Rough figures, taken from calculations and perturbed at random

When the Ta(Hf)-Ga(Hf) complex in HZO [Pc, monoclinic] (an ordered alloy) is calculated with approximate hybrid DFT (HSE06) (remark: some electrons of Ga_Hf–Ta_Hf(-4) may be the host's own; some electrons of Ga_Hf–Ta_Hf(-5) may be the host's own; Ga_Hf–Ta_Hf(-5) may not be converged; the host may rearrange around Ga_Hf–Ta_Hf(-5); the host may rearrange around Ga_Hf–Ta_Hf(-4)), the (4−/5−) CTL above the VBM is 5.57 eV.

When the N(O)-C(O) complex in baddeleyite (zirconium oxide) is calculated with approximate hybrid DFT (HSE06) (remark: a level of C_O–N_O may be missing), the pair binding energy (positive means attraction) for E_F at the CBM is -0.18 eV.